Output of a DFT surrogate for possibly hypothetical materials (not simulated directly)

When Be2GaGe2N5(011) surface (space group C2221, No. 20) is calculated with ML-r²SCAN, the IP is 6.02 eV.
When Cs2SnGe3O9(001) surface (space group Pnma, No. 62) is calculated with ML-r²SCAN, the IP is 5.72 eV.
We ran ML-r²SCAN on the (010) surface of CaSn(CO3)2 (space group Pc) and found that its IP is 6.27 eV.
We ran ML-r²SCAN on the (10-1) surface of SrAl2O4 (space group P21) and found that its IP is 5.76 eV.
We ran ML-r2SCAN+rVV10 on AgZnBSe3(110) surface (space group I-42d, No. 122) and found that its IP is 5.75 eV.
We ran ML-r²SCAN on the (110) surface of Lu2MoO6 (space group Pca21) and found that its IP is 6.74 eV.
When MgAl2O(BO3)2(10-14) surface (space group R32, No. 155) is calculated with ML-r²SCAN, the IP is 7.00 eV.
We ran ML-r²SCAN on Ag3Au5Se4(10-11) surface (space group R-3m, No. 166) and found that its IP is 5.42 eV.
When C16H14CdN6(20-1) surface (space group P21/c, No. 14) is calculated with ML-r²SCAN, the IP is 5.59 eV.
We ran ML-r2SCAN+U on NaMn2FeO6(001) surface (space group Pnma, No. 62) and found that its IP is 6.07 eV.
When the (30-31) surface of TlAs4O6Br (space group P6/mmm) is calculated with ML-r²SCAN, the IP is 6.02 eV.
When the (100) surface of Ra2Ir3O8 (space group C2/m) is calculated with ML-r²SCAN, the IP is 1.46 eV.
When MoH20C16S4(10-1) surface (space group P21, No. 4) is calculated with ML-r2SCAN+rVV10, the IP is 4.10 eV.
When orthorhombic cesium dihydrogen arsenate(111) surface is calculated with ML-r2SCAN+rVV10, the IP is 6.30 eV.
We ran ML-r2SCAN+rVV10 on AlNb3O9(0001) surface (space group P-6c2, No. 188) and found that its IP is 8.15 eV.
We ran ML-r2SCAN+U on Ag2Mg(SeO3)2(001) surface (space group C2/m, No. 12) and found that its IP is 5.14 eV.